Surrogate-model predictions

According to ML-HSE06, a nearest-neighbor pair of a S_O substitution and C substituting for O in wurtzite BeO in P63mc has a charge-conserving binding energy for C_O(+3) + S_O(0) → C_O–S_O(+3) of 1.48 eV.
At the estimated HSE06 level, Mg on Hf's site next to P on Hf's site in ferroelectric orthorhombic HfO2 shows a stabilization energy of the pair in Mg_Hf(0) + P_Hf(+1) → Mg_Hf–P_Hf(+1) of 1.18 eV.
At the ML-predicted HSE06 level, the Ta_In-W_In complex in crystalline InGaZnO4, with Ga and Zn ordered in rows shows a pair binding energy at total charge +4 of -0.9 eV.
At the ML-estimated HSE06 level, a nearest-neighbor pair of a Cu interstitial and F replacing an O atom in rock-salt MgO shows a binding energy for all-neutral constituents of 2.11 eV.
At the estimated HSE06 level, the nearest-neighbour configuration of Ni substituting for Zr and an interstitial Li atom in baddeleyite (ZrO2) shows a binding energy (positive if they attract) (Ni_Zr(-1) + Li_i(+1) → Ni_Zr–Li_i(0)) of 0.88 eV.
At the estimated HSE06 level, F occupying one Te site with an interstitial Te atom as its nearest neighbour in zinc-blende ZnTe shows a pair binding energy (F_Te(+1) + Te_i(0) → F_Te–Te_i(+1)) of 0.98 eV.
At the ML-estimated HSE06 level, B on the Si sublattice paired with the K_i defect at nearest-neighbour distance in β-Si3N4 shows a charge-conserving binding energy for B_Si(-1) + K_i(+1) → B_Si–K_i(0) of 1.01 eV.
At the surrogate HSE06 level, a complex of Cu on the Ti site and F in place of one O atom in tetragonal SrTiO3 shows a binding energy, neutral complex from neutral partners of 3.15 eV.
At the ML-predicted HSE06 level, a nearest-neighbor pair of zirconium at an aluminum site and iron substituting for aluminum in wurtzite AlN shows a defect-pair binding energy for Fe_Al(-1) + Zr_Al(0) → Fe_Al–Zr_Al(-1) of 0.64 eV.
At the surrogate HSE06 hybrid DFT level, a vanadium interstitial next to Te at the As position in zincblende gallium(III) arsenide shows a pairing energy ((Te_As-vanadium_i)⁺¹ from Te_As⁺¹ + vanadium_i⁰, energy released on pairing) of 0.15 eV.
According to surrogate HSE06, substitutional Te on the O site and Al at a site normally held by Si on neighbouring sites in zircon-type HfSiO4 has an energy gain upon Al_Si(-1) + Te_O(+2) → Al_Si–Te_O(+1) of 1.62 eV.
At the ML-HSE06 level, the nearest-neighbour configuration of La at a site normally held by Zr and a single Li atom replacing Si in zircon, ZrSiO4 shows a binding energy for La_Zr(-1) + Li_Si(+1) → La_Zr–Li_Si(0) of 0.94 eV.